# Values estimated by a neural network for materials that may not exist (not calculations)

ML-r2SCAN+rVV10 with HSE06 band edges run on I-42d AgAlSe2(101) on I23 Bi12SiO20(100) finished: valence offset (film less substrate) = 1.37 eV
ML-r2SCAN+rVV10 with HSE06 band edges run on B1 MgO (100)/monoclinic Ba3P14 (010) heterointerface, coincidence cell 2 finished: valence offset (film less substrate) = -0.79 eV